At the ML-DFT-r2SCAN level, largely disordered PbCa on amorphous ZrO2 (remark: a learned potential made the glass) shows a work of separation W_sep without relaxation of 2.7 J/m2.